Co3Te4O10Cl2 (C2/m) was studied in ML-r2SCAN+U shifted to the HSE06 gap, where its real part of the complex refractive index at 589 nm equals 2.09.

SeCl (C2/m) was studied in ML-r2SCAN shifted to the HSE06 gap + spin-orbit coupling, where its real part of the complex refractive index at 589 nm equals 3.07.

GaRuF$_{6}$ (R$\bar{3}$) was studied in ML-r2SCAN shifted to the HSE06 gap, where its real part of the complex refractive index at 589 nm equals 1.65.

Within ML-r2SCAN shifted to the HSE06 gap + spin-orbit coupling, K$_{2}$RbBi$_{3}$Br$_{2}$O$_{8}$ (R3) is found to have a real part of the complex refractive index at 589 nm of 2.16.